Surrogate-model predictions

Calculations on a film of GaBO₃(101̄1) [R3̄c] on SrF₂(110) [Fm3̄m] with estimated r2SCAN+rVV10 yield a W_sep of 0.64 J/m^2.

Calculations on a film of RbF(100) [Fm3̄m] on HfS₃(001) [P2₁/m] with estimated r2SCAN+rVV10 yield a W_sep of 0.23 J/m^2.

Calculations on Imm2 Cu2GeTe3(101) on P63mc ZnS(10-10) with estimated r2SCAN+rVV10 (remark: this method failed a lab check: work of separation) yield a W_sep of 0.55 J/m^2.

Calculations on P6/mmm VB2(10-12) on Cmcm HfGe2(010) with estimated r2SCAN+rVV10 yield a W_sep of 3.43 J/m^2.

Calculations on a film of LaGa₂(0001) [P6/mmm] on DyH₂(111) [Fm3̄m] with estimated r2SCAN+rVV10 yield a W_sep of 1.79 J/m^2.

Calculations on a film of B₆P(011̄2) [R3̄m] on Sc₂O₂S(0001) [P6₃/mmc] with estimated r2SCAN+rVV10 yield a W_sep of 1.84 J/m^2.

With estimated r2SCAN+rVV10, we obtain for a film of Y₂BiO₂(103) [I4/mmm] on Fe(100) [Im3̄m] a W_sep of 2.05 J/m^2.

Calculations on I4/mmm ZrAl3(101) on Pnnm PtGe2(110) with estimated r2SCAN+rVV10 yield a W_sep of 2.49 J/m^2.

Calculations on Pnma LaScO3(001) on F-43m ZnSe(100) with estimated r2SCAN+rVV10 yield a W_sep of 0.93 J/m^2.

With estimated r2SCAN+rVV10, we obtain for P-6m2 ZrTe(10-10) on I4/mmm Y2BiO2(103) a W_sep of 0.71 J/m^2.

With estimated r2SCAN+rVV10, we obtain for Fm-3m Pt(111) on R-3m KYS2(10-14) (remark: this method failed a lab check: work of separation) a W_sep of 1.33 J/m^2.

Calculations on P-4m2 InGaP2(100) [zincblende (110)] on P4/nmm PrOI(001) with estimated r2SCAN+rVV10 yield a W_sep of 0.2 J/m^2.

Calculations on a film of NaBiO₃(0001) [R3̄] on GaAs(110) [F4̄3m] with estimated r2SCAN+rVV10 yield a W_sep of 0.33 J/m^2.

Calculations on a film of Ga(111) [Cmce] on Al(111) [Fm3̄m] with estimated r2SCAN+rVV10 yield a W_sep of 1.59 J/m^2.

With estimated r2SCAN+rVV10, we obtain for Im-3m Cs(110) on Pm-3m TiIr3(110) a W_sep of 1.15 J/m^2.

With estimated r2SCAN+rVV10, we obtain for P4/mbm Nb3B2(100) on Cmcm CaTi2O4(010) a W_sep of 3.16 J/m^2.

With estimated r2SCAN+rVV10, we obtain for P63/mmc AuSn(10-10) on Fm-3m Au(110) a W_sep of 1.68 J/m^2.

Calculations on a film of Pt₂Si(101) [I4/mmm] on Cu₆Sn₅(100) [C2/c] with estimated r2SCAN+rVV10 yield a W_sep of 2.1 J/m^2.

Calculations on a film of TaAs₂(201̄) [C2/m] on Au(111) [Fm3̄m] with estimated r2SCAN+rVV10 yield a W_sep of 1.83 J/m^2.

Calculations on the MoO₃(100)–Re(0001) interface with estimated r2SCAN+rVV10 (remark: this method failed a lab check: a work of adhesion's change between two substrates) yield a W_sep of 1.33 J/m^2.

Calculations on a film of Mo₂B(211) [I4/mcm] on FeNi(001) [P4/mmm] with estimated r2SCAN+rVV10 yield a W_sep of 4.97 J/m^2.

Calculations on P63/mmc Ti(0001) on P21/c Pt5Se4(001) with estimated r2SCAN+rVV10 yield a W_sep of 3.49 J/m^2.

With estimated r2SCAN+rVV10, we obtain for Fm-3m Xe(110) on P-4m2 Si3Ge(112) [diamond structure (110)] a W_sep of 0.19 J/m^2.

With estimated r2SCAN+rVV10, we obtain for a film of TiO₂(110) [P4₂/mnm] on SrUO₄(011̄2) [R3̄m] a W_sep of 1.17 J/m^2.

Calculations on a film of W(110) [Im3̄m] on HfO₂(110) [Fm3̄m] with estimated r2SCAN+rVV10 (remark: this method failed a lab check: work of separation) yield a W_sep of 2.03 J/m^2.

Calculations on a film of LuS(100) [Fm3̄m] on PtGe(001) [Pnma] with estimated r2SCAN+rVV10 yield a W_sep of 1.96 J/m^2.

Calculations on a film of Ti₃InN(100) [Pm3̄m] on Cu₂CdSiTe₄(001) [I4̄2m] with estimated r2SCAN+rVV10 (remark: this method failed a lab check: work of separation) yield a W_sep of 2.23 J/m^2.

With estimated r2SCAN+rVV10, we obtain for a film of Hf₃Si₂(110) [P4/mbm] on PtCoO₂(011̄2) [R3̄m] a W_sep of 4.12 J/m^2.

With estimated r2SCAN+rVV10, we obtain for P4mm BaTiO3(210) on R-3m SrZrN2(10-14) a W_sep of 1.57 J/m^2.

Calculations on a film of BaPd(010) [Cmcm] on Mg₂Sn(110) [Fm3̄m] with estimated r2SCAN+rVV10 (remark: this method failed a lab check: work of separation) yield a W_sep of 0.9 J/m^2.

Calculations on a film of Nb₃Ge(111) [Pm3̄n] on ZrS(001) [P4/nmm] with estimated r2SCAN+rVV10 yield a W_sep of 1.99 J/m^2.

With estimated r2SCAN+rVV10, we obtain for a film of WSi₂(110) [I4/mmm] on VB(001) [Cmcm] a W_sep of 4.86 J/m^2.